Estimates, from a fitted model

# ML-estimated elastic stiffness constant C44 [GPa]; ML-estimated energy of formation [eV/atom]; ML-estimated thermal conductivity λ [W/m·K]; ML-estimated bulk modulus [GPa]
cubic Fe₃Sb₇ (space group Im-3m, No. 229), 56 -0.08 3.6 90
W₃Bi₇, 20.3 0.23 2.9 64
VB₁₂, 248 -0.17 39 230
EuBr₃, 9.6 -2.03 1.1 24
cubic Mo₃Sb₆.₆₇Te₀.₃₃ (space group Im-3m, No. 229), 68 -0.10 4.7 110
PdTe₀.₂Bi₀.₈, 27.6 -0.36 16 90
Mo₃Sb₄.₅₄Te₂.₄₆, 72 -0.19 3.6 100
Ba2PClF8, 15.8 -3.51 1.1 40